Crystal  Functional  Remark  p-SBH [eV]
Pmmn RuB2(100) on I-42m Cu2WS4(001)  ML-r2SCAN+rVV10 with HSE06 band edges  this method failed a lab check  1.5
P42/nmc Nb4O5(201) on F-43m CdSe(100)  ML-r2SCAN+rVV10 with HSE06 band edges  this method failed a lab check  1.5